{"formula": "LaZn₅", "sg": "Immm, no. 71", "xc": "ML-r²SCAN+rVV10", "E_coh per atom [eV atom⁻¹]": 2.39}
{"formula": "La2ZnAl", "sg": "P21/m", "xc": "ML-r2SCAN", "E_coh per atom [eV atom⁻¹]": 3.59}
{"formula": "Rb₂Nd₂TaGaSe₁₀", "sg": "P1̄, no. 2", "xc": "ML-r²SCAN+rVV10", "E_coh per atom [eV atom⁻¹]": 4.35}
{"formula": "Na₃Ti₂N₆", "sg": "I4/mmm, no. 139", "xc": "ML-r2SCAN", "E_coh per atom [eV atom⁻¹]": 4.42}
{"formula": "CsZr₃InW₄", "sg": "P6/mmm, no. 191", "xc": "ML-r²SCAN+rVV10", "E_coh per atom [eV atom⁻¹]": 6.05}
{"formula": "Au2InAsSe4", "sg": "P1", "xc": "ML-r²SCAN+rVV10", "E_coh per atom [eV atom⁻¹]": 3.19}
{"formula": "ScGa₂N₃", "sg": "Cmc2₁, no. 36", "xc": "ML-r2SCAN", "E_coh per atom [eV atom⁻¹]": 5.05}
{"formula": "PdPtTe4", "sg": "P2/m", "xc": "ML-r²SCAN+rVV10", "E_coh per atom [eV atom⁻¹]": 3.80}
{"formula": "Sc₅Ca", "sg": "C2/m, no. 12", "xc": "ML-r2SCAN", "E_coh per atom [eV atom⁻¹]": 3.57}
{"formula": "CaMg4Ga", "sg": "P-4", "xc": "ML-r2SCAN", "E_coh per atom [eV atom⁻¹]": 2.09}
{"formula": "Gd3Ti2AgIn3", "sg": "P-62m", "xc": "ML-r2SCAN", "E_coh per atom [eV atom⁻¹]": 3.85}
{"formula": "Pd₄Cu₃Se", "sg": "Fmmm, no. 69", "xc": "ML-r2SCAN", "E_coh per atom [eV atom⁻¹]": 3.96}
{"formula": "Hf5Zr7PdPt", "sg": "P4/mmm", "xc": "ML-r2SCAN", "E_coh per atom [eV atom⁻¹]": 6.11}
{"formula": "Sr3YIr2H12", "sg": "Pn-3m", "xc": "ML-r2SCAN", "E_coh per atom [eV atom⁻¹]": 3.48}
{"formula": "Ba2PdPtAl4", "sg": "Amm2", "xc": "ML-r2SCAN", "E_coh per atom [eV atom⁻¹]": 4.29}
{"formula": "CaZn₂Cr₂", "sg": "P4/nmm, no. 129", "xc": "ML-r2SCAN", "E_coh per atom [eV atom⁻¹]": 2.49}
{"formula": "Li4PdIn", "sg": "Cmcm", "xc": "ML-r2SCAN", "E_coh per atom [eV atom⁻¹]": 2.46}
{"formula": "ScZnGa₄Sn₄", "sg": "P4̄m2, no. 115", "xc": "ML-r2SCAN", "E_coh per atom [eV atom⁻¹]": 2.99}
{"formula": "BaTiRuO₅", "sg": "R3m, no. 160", "xc": "ML-r2SCAN", "E_coh per atom [eV atom⁻¹]": 5.94}
{"formula": "Bi2HgO4", "sg": "P42/mbc", "xc": "ML-r²SCAN+rVV10", "E_coh per atom [eV atom⁻¹]": 3.50}
{"formula": "Ca₂Co₂Ag", "sg": "Pbcm, no. 57", "xc": "ML-r2SCAN", "E_coh per atom [eV atom⁻¹]": 3.33}
{"formula": "LiCaGd₃HgF₉", "sg": "P6̄m2, no. 187", "xc": "ML-r2SCAN", "E_coh per atom [eV atom⁻¹]": 5.21}
{"formula": "ZrPt11P2", "sg": "P4/mmm", "xc": "ML-r2SCAN", "E_coh per atom [eV atom⁻¹]": 5.84}
{"formula": "AlRhO₃", "sg": "P2₁/m, no. 11", "xc": "ML-r²SCAN+rVV10", "E_coh per atom [eV atom⁻¹]": 5.72}
{"formula": "MgBe2Te3", "sg": "P42/mnm", "xc": "ML-r²SCAN+rVV10", "E_coh per atom [eV atom⁻¹]": 3.42}
{"formula": "Hg₆Ir₇", "sg": "Cmcm, no. 63", "xc": "ML-r2SCAN", "E_coh per atom [eV atom⁻¹]": 3.71}
{"formula": "Sr3Y4O9", "sg": "P-1", "xc": "ML-r2SCAN", "E_coh per atom [eV atom⁻¹]": 6.50}
{"formula": "NbPdPt", "sg": "Imm2", "xc": "ML-r2SCAN", "E_coh per atom [eV atom⁻¹]": 6.05}
{"formula": "CePtGa", "sg": "P6/mmm", "xc": "ML-r2SCAN", "E_coh per atom [eV atom⁻¹]": 5.28}
{"formula": "Y₁₅Zn₈Au₄", "sg": "P6₃/mcm, no. 193", "xc": "ML-r2SCAN", "E_coh per atom [eV atom⁻¹]": 3.69}
{"formula": "La₄Zn₇InAg₂Rh₆", "sg": "Pmm2, no. 25", "xc": "ML-r2SCAN", "E_coh per atom [eV atom⁻¹]": 3.89}
{"formula": "Ag7Al", "sg": "P3m1", "xc": "ML-r2SCAN", "E_coh per atom [eV atom⁻¹]": 2.97}